film of Hf₃Te₂(001) (I4/mmm) on MgCN₂(01-12) (R-3m) by ML-r2SCAN+rVV10 with HSE06 band edges (remark: this method failed a lab check) => ΦBn 3.3 eV
film of Pd₂Si(11-21) (P-62m) on Cu₂ZnGeS₄(110) (I-42m) by ML-r2SCAN+rVV10 with HSE06 band edges (remark: this method failed a lab check) => ΦBn 0.8 eV